According to ML-r²SCAN+rVV10 with HSE06 band edges, the CuPd (110)/TeO2 (100) interface has an n-type Schottky barrier of 1.93 eV.
According to ML-r²SCAN+rVV10 with HSE06 band edges, the Re (0001)/ScN (001) interface has an n-type Schottky barrier of -0.24 eV.
At the ML-r²SCAN+rVV10 with HSE06 band edges level, the Au (001)/SnO2 (101) interface shows an n-type Schottky barrier of 0.11 eV.
According to ML-r²SCAN+rVV10 with HSE06 band edges, Sc(0001) on Mg-ended KMgF3(001) (cubic perovskite structure) has an n-type Schottky barrier of 2.65 eV.
According to ML-r²SCAN+rVV10 with HSE06 band edges, the Cu (111)/NaF (001) interface has an n-type Schottky barrier of 4.31 eV.
At the ML-r²SCAN+rVV10 with HSE06 band edges level, the Cu (001)/Sr-terminated SrHfO3 (101) interface shows an n-type Schottky barrier of 2.40 eV.
According to ML-r²SCAN+rVV10 with HSE06 band edges, Sn(100) on Sr-ended SrHfO3(101) (orthorhombic perovskite structure) has an n-type Schottky barrier of 2.23 eV.
According to ML-r²SCAN+rVV10 with HSE06 band edges, the Al (001)/ZnO (10−10) interface has an n-type Schottky barrier of -0.40 eV.
According to ML-r²SCAN+rVV10 with HSE06 band edges, the K (110)/CaTiO3 (001) interface has an n-type Schottky barrier of -0.06 eV.
At the ML-r²SCAN+rVV10 with HSE06 band edges level, the Pd (111)/MgSiN2 (100) interface shows an n-type Schottky barrier of 3.62 eV.
At the ML-r²SCAN+rVV10 with HSE06 band edges level, the Os (0001)/SrF2 (110) interface shows an n-type Schottky barrier of 4.16 eV.
According to ML-r²SCAN+rVV10 with HSE06 band edges, the Rh (111)/LiYF4 (112) interface has an n-type Schottky barrier of 4.57 eV.
At the ML-r²SCAN+rVV10 with HSE06 band edges level, Al(111) on Hf-ended SrHfO3(101) (orthorhombic perovskite structure) shows an n-type Schottky barrier of 1.87 eV.
According to ML-r²SCAN+rVV10 with HSE06 band edges, the Sn (100)/BaO-terminated BaZrO3 (001) interface has an n-type Schottky barrier of 1.33 eV.
At the ML-r²SCAN+rVV10 with HSE06 band edges level, the Zr (0001)/LaInO3 (100) interface shows an n-type Schottky barrier of 0.60 eV.
According to ML-r²SCAN+rVV10 with HSE06 band edges, the Ag (001)/LiNbO3 (11−20) interface has an n-type Schottky barrier of 0.69 eV.
According to ML-r²SCAN+rVV10 with HSE06 band edges, Au(111) on Sr2TiO4(001) (K2NiF4 structure) has an n-type Schottky barrier of 2.09 eV.
At the ML-r²SCAN+rVV10 with HSE06 band edges level, the Zn (0001)/ZnTiO3 (0001) interface shows an n-type Schottky barrier of 1.72 eV.
At the ML-r²SCAN+rVV10 with HSE06 band edges level, the Pb (001)/corundum-type In2O3 (0001) interface shows an n-type Schottky barrier of -0.38 eV.
According to ML-r²SCAN+rVV10 with HSE06 band edges, the Cd (0001)/Ca-terminated CaZrO3 (010) interface has an n-type Schottky barrier of 2.12 eV.
According to ML-r²SCAN+rVV10 with HSE06 band edges, the Rh (001)/Mg-terminated KMgF3 (001) interface has an n-type Schottky barrier of 4.89 eV.
According to ML-r²SCAN+rVV10 with HSE06 band edges, the Pt (001)/CeO2 (111) interface has an n-type Schottky barrier of 0.96 eV.
At the ML-r²SCAN+rVV10 with HSE06 band edges level, Nb(110) on Zr-ended SrZrO3(010) (orthorhombic perovskite structure) shows an n-type Schottky barrier of 1.31 eV.
According to ML-r²SCAN+rVV10 with HSE06 band edges, Cr(110) on Bi2O3(−101) (bismite structure) has an n-type Schottky barrier of 1.06 eV.